Q: What does ML-r²SCAN+U give for LuTi2O5 (space group Cc)?
A: The width of the largest phonon bandgap is 9 cm⁻¹.

Task: estimate the ML-DFT (r2SCAN) result for B1 Na1 O4 Ti1 (space group I4̄).
Answer: width of the largest phonon bandgap 152 cm⁻¹

Task: estimate the ML-r²SCAN+U result for Ir1 Mn1 O6 V1 (space group Cm).
Answer: width of the largest phonon bandgap 15 cm⁻¹

Task: estimate the ML-r²SCAN+rVV10 result for Br4 O1 Rb1 Ta1 (space group C2).
Answer: width of the largest phonon bandgap 291 cm⁻¹

Task: estimate the ML-DFT (r2SCAN) result for Ba3 O5 S1 Sc2 (space group P4/mmm).
Answer: width of the largest phonon bandgap 51 cm⁻¹

Task: estimate the ML-DFT (r2SCAN) result for C3 Zr4 (space group R3̄m).
Answer: width of the largest phonon bandgap 130 cm⁻¹

Q: What does ML-DFT (r2SCAN) give for Ni1 Pt4 Te8 (space group P3m1)?
A: The width of the largest phonon bandgap is 8 cm⁻¹.

Task: estimate the ML-r²SCAN+U+rVV10 result for NH4Sr(HMgO2)Cl2 (space group C2/c).
Answer: width of the largest phonon bandgap 2037 cm⁻¹

Q: What does ML-r²SCAN+rVV10 give for Bi4Sc2S9 (space group P-3c1)?
A: The width of the largest phonon bandgap is 3 cm⁻¹.

Q: What does ML-DFT (r2SCAN) give for YZn3As3 (space group Ama2)?
A: The width of the largest phonon bandgap is 0 cm⁻¹.

Task: estimate the ML-DFT (r2SCAN) result for Ag2 Be1 F6 (space group P2/c).
Answer: width of the largest phonon bandgap 107 cm⁻¹

Task: estimate the ML-DFT (r2SCAN) result for O6 Sr2 Ta1 Y1 (space group Fm3̄m).
Answer: width of the largest phonon bandgap 166 cm⁻¹

Q: What does ML-DFT (r2SCAN) give for NdRh3B (space group Pm-3m)?
A: The width of the largest phonon bandgap is 206 cm⁻¹.

Task: estimate the ML-DFT (r2SCAN) result for Cr2 K2 O7 (space group C2/c).
Answer: width of the largest phonon bandgap 307 cm⁻¹

Task: estimate the ML-r²SCAN+U result for RbBaPuO4 (space group I4mm).
Answer: width of the largest phonon bandgap 39 cm⁻¹

Q: What does ML-DFT (r2SCAN) give for Cl1 O1 Sc1 (space group P4/nmm)?
A: The width of the largest phonon bandgap is 15 cm⁻¹.

Task: estimate the ML-r²SCAN+U result for Cr1 Cs2 Li1 O4 (space group Cmc2₁).
Answer: width of the largest phonon bandgap 219 cm⁻¹

Q: What does ML-DFT (r2SCAN) give for Na3Ca9Si3P13 (space group Cccm)?
A: The width of the largest phonon bandgap is 61 cm⁻¹.

Q: What does ML-DFT (r2SCAN) give for YHoB2S6 (space group P-4m2)?
A: The width of the largest phonon bandgap is 236 cm⁻¹.

Q: What does ML-DFT (r2SCAN) give for O6 Sc2 Sr3 (space group I4/mmm)?
A: The width of the largest phonon bandgap is 7 cm⁻¹.

Q: What does ML-DFT (r2SCAN) give for Mg1 N2 Si1 (space group I4̄2d)?
A: The width of the largest phonon bandgap is 31 cm⁻¹.

Task: estimate the ML-r²SCAN+rVV10 result for Ca1 Ce1 S4 Tl2 (space group P2/m).
Answer: width of the largest phonon bandgap 6 cm⁻¹

Q: What does ML-r²SCAN+U give for O4 Si1 W1 (space group Cmmm)?
A: The width of the largest phonon bandgap is 0 cm⁻¹.

Task: estimate the ML-r²SCAN+rVV10 result for Co1 P4 (space group Pmm2).
Answer: width of the largest phonon bandgap 13 cm⁻¹

Task: estimate the ML-DFT (r2SCAN) result for Ti3Zn2 (space group P42/mnm).
Answer: width of the largest phonon bandgap 3 cm⁻¹

Q: What does ML-DFT (r2SCAN) give for C2 Ca1 N10 Sn6 (space group P3̄m1)?
A: The width of the largest phonon bandgap is 824 cm⁻¹.

Q: What does ML-r²SCAN+rVV10 give for Al2 Mg2 Se5 (space group P3̄m1)?
A: The width of the largest phonon bandgap is 65 cm⁻¹.

Task: estimate the ML-r²SCAN+U result for Cu1 Nd8 Ni3 O24 Ru4 (space group R3m).
Answer: width of the largest phonon bandgap 8 cm⁻¹

Task: estimate the ML-r²SCAN+rVV10 result for ordered Hg₀.₅Mg₀.₅S (space group I4̄2d).
Answer: width of the largest phonon bandgap 37 cm⁻¹

Q: What does ML-r²SCAN+rVV10 give for Ba5Ra10Sn6As18 (space group I-4)?
A: The width of the largest phonon bandgap is 16 cm⁻¹.

Task: estimate the ML-DFT (r2SCAN) result for Ba1 Ga3 Nd1 O7 (space group Cmm2).
Answer: width of the largest phonon bandgap 54 cm⁻¹

Q: What does ML-DFT (r2SCAN) give for Ag2Ba2US6 (space group P-31m)?
A: The width of the largest phonon bandgap is 28 cm⁻¹.